Properties predicted by machine learning for materials that may not exist.

With ML-r2SCAN, we obtain for a-Fe–Zr–Ga–Si (76 at.% Fe, 13 at.% Zr, 2 at.% Ga and 9 at.% Si) (remark: a learned potential made the glass; the modulus is about 15% above a fully relaxed glass's) an E of 132 GPa.
With ML-r2SCAN+rVV10, we obtain for non-crystalline GeSiTe (atomic ratio Ge:Si:Te = 25:25:50) (remark: a learned potential made the glass) an E of 27.7 GPa.
Calculations on non-crystalline Ge–As–Se (9 at.% Ge, 21 at.% As and 70 at.% Se) with ML-r2SCAN+rVV10 (remark: a learned potential made the glass) yield an E of 13.6 GPa.
With ML-r2SCAN+rVV10, we obtain for non-crystalline SiTiAlOx (Si:Ti:Al = 74:22:4) (remark: a learned potential made the glass) an E of 64 GPa.
With ML-r2SCAN+rVV10, we obtain for amorphous Ga24Si19S57 (remark: a learned potential made the glass) an E of 30.9 GPa.
Calculations on amorphous Sr49Ni46Al5 oxynitride with 12% N with ML-r2SCAN+rVV10 (remark: a learned potential made the glass) yield an E of 60 GPa.
Calculations on non-crystalline Zn–B–C (58 at.% Zn, 24 at.% B and 18 at.% C) with ML-r2SCAN (remark: a learned potential made the glass; the modulus is about 15% above a fully relaxed glass's) yield an E of 97 GPa.
Calculations on non-crystalline Si–Te–Se (11 at.% Si, 11 at.% Te and 78 at.% Se) with ML-r2SCAN+rVV10 (remark: a learned potential made the glass) yield an E of 12.7 GPa.
Calculations on a-Fe–W–B (66 at.% Fe, 14 at.% W and 20 at.% B) with ML-r2SCAN (remark: a learned potential made the glass; the modulus is about 15% above a fully relaxed glass's) yield an E of 185 GPa.
Calculations on amorphous Fe41B34Ni25 with ML-r2SCAN (remark: a learned potential made the glass; the modulus is about 15% above a fully relaxed glass's) yield an E of 190 GPa.
Calculations on non-crystalline Cr–Si–N (29 at.% Cr, 42 at.% Si and 29 at.% N, 2.122 g/cm3) with ML-r2SCAN+rVV10 (remark: a learned potential made the glass) yield an E of 138 GPa.
Calculations on non-crystalline SiGaZnOx (Si:Ga:Zn = 71:23:6) with ML-r2SCAN+rVV10 (remark: a learned potential made the glass) yield an E of 64 GPa.